Estimates from a network trained on simulations for known or invented materials

Calculations on the (001) surface plane of ScBi$_{3}$Te$_{6}$ (P2$_{1}$/m, no. 11) (from the bulk band edges) with ML-r²SCAN+rVV10 yield an ionization energy of 5.08 eV.

Calculations on SrVO3 on c-BN(110) with ML-r2SCAN yield an interface energy of 1.14 J/m².

Calculations on Eu3Al35Sn7Ge5 (Cmmm) with ML-r2SCAN yield an energy of formation of -0.06 eV/atom.

With ML-r²SCAN and r²SCAN+rVV10, we obtain for Cs$_{2}$Si$_{6}$Sn$_{3}$Cl$_{24}$ (F$\bar{4}$3c, no. 219) an electronic permittivity of 3.01.